Predictions of a model fitted to DFT for possibly hypothetical materials:

Crystal & Space group & Case & Theory & κ$_L$ along c [W m-1 K-1] \\
\hline
As1 Cd1 P1 Si1 & Cc & absolute temperature 300 K & ML-DFT-r2SCAN & 10 \\
Ge6 S7 & Pmm2 & absolute temperature 300 K & ML-r2SCAN+rVV10 & 0.9 \\